Estimates for ideal, clean interfaces

InTe(100)/Fe3O4(100) by ML-predicted r2SCAN+rVV10 => work of separation 0.96 J/m2
WB2(10-12)/Nb2C(201) by ML-predicted r2SCAN+rVV10 => work of separation 5.28 J/m2